Machine-learning estimates, not calculations

Calculations on Ga occupying one Ge site and an interstitial O atom on neighbouring sites in germanium with ML-estimated HSE06 yield an energy released by the reaction Ga_Ge(-1) + O_i(0) → Ga_Ge–O_i(-1) of 0.12 eV.